Surrogate-model predictions

## Si [Fd-3m], Cd migration by the interstitial mechanism, diamond-cubic, charge 0
estimated DFT-r2SCAN results
migration barrier: 0.76 eV

## β-gallium sesquioxide [C2/m, monoclinic], interstitial antimony diffusion, charge state +1
ML-predicted DFT-HSE06 results
migration barrier: 0.5 eV

## zinc-blende ZnSe [F-43m, cubic], vacancy-assisted diffusion of substitutional sulfur on selenium sites, charge state +2
estimated DFT-r2SCAN results
migration barrier: 1.54 eV

## 3C-carborundum [F-43m, cubic], interstitial rhenium diffusion, charge state -1
ML-DFT-r2SCAN results
migration barrier: 2.25 eV

## corundum aluminum(III) oxide [R-3c, rhombohedral], interstitial manganese diffusion, charge state +2
estimated DFT-r2SCAN results
migration barrier: 3.51 eV

## zinc-blende ZnTe [F-43m, cubic], interstitial zirconium diffusion, charge state +1
surrogate DFT-r2SCAN results
migration barrier: 1.64 eV

## bixbyite scandium sesquioxide [Ia-3, cubic], interstitial bromine diffusion, charge state -1
ML-DFT-r2SCAN results
migration barrier: 1.71 eV

## LiTaO3 [R3c], Si migration by the interstitial mechanism, rhombohedral, charge +2
estimated DFT-HSE06 results
migration barrier: 1.48 eV

## HfO2 [P21/c], Ni migration by the vacancy mechanism, monoclinic, on Hf's site, paired with a vacancy of Hf, charge -2
ML-predicted DFT-r2SCAN results
migration barrier: 3.26 eV

## zinc-blende cadmium(II) telluride [F-43m, cubic], interstitial tantalum diffusion, charge state +4
estimated DFT-r2SCAN results
migration barrier: 1.57 eV

## zinc-blende aluminium arsenide [F-43m, cubic], interstitial niobium diffusion, charge state -1
surrogate DFT-HSE06 results
migration barrier: 1.64 eV

## rutile titanium(IV) oxide [P4₂/mnm, tetragonal], interstitial vanadium diffusion, charge state +2
ML-DFT-r2SCAN results
migration barrier: 1.52 eV

## bixbyite diindium trioxide [Ia-3, cubic], vacancy-assisted diffusion of substitutional manganese on indium sites, charge state +1
ML-predicted DFT-HSE06 results
migration barrier: 2.9 eV

## zircon-type ZrSiO₄ [I4₁/amd, tetragonal], vacancy-assisted diffusion of substitutional chlorine on oxygen sites, charge state +1
ML-predicted DFT-r2SCAN results
migration barrier: 4.1 eV

## monoclinic zirconium(IV) oxide [P2₁/c, monoclinic], interstitial cobalt diffusion, charge state 0
ML-predicted DFT-HSE06 results
migration barrier: 2.03 eV

## α-quartz germanium(IV) oxide [P3₁21, trigonal], vacancy-assisted diffusion of substitutional tellurium on oxygen sites, charge state 0
estimated DFT-r2SCAN results
migration barrier: 3.53 eV